# Neural-network predictions for real and hypothetical materials (not first-principles results)

1. amorphous SiO2/HfO2 with an oxide layer of 50% Li and 50% Sc: ML-r2SCAN (remark: a learned potential made the glass; this method failed a lab check; the HfO2 is largely crystalline) change in threshold voltage -0.59 V
2. amorphous SiO$_2$/HfO$_2$ with a mixed-oxide dipole layer (75% Ta, 25% Tb): ML-r2SCAN (remark: a learned potential made the glass; this method failed a lab check; the HfO2 is largely crystalline) change in threshold voltage -0.16 V